# Machine-learning estimates for real and hypothetical materials (not calculations)

ML-r²SCAN+U gives monoclinic NiSe$_3$O$_9$ (#9) a single-crystal elastic constant C11 of 65 GPa.

ML-r²SCAN+rVV10 and r²SCAN gives orthorhombic Mg$_2$CdTe$_3$ (magnesium cadmium telluride) (#36) a single-crystal elastic constant C11 of 59 GPa.

ML-DFT (r2SCAN) gives tetragonal intermetallic ScCo$_2$Ni$_9$ (#123) a single-crystal elastic constant C11 of 278 GPa.

ML-DFT (r2SCAN) gives PrIr₂Ge₂ (P4/nmm, tetragonal) a single-crystal elastic constant C11 of 238 GPa.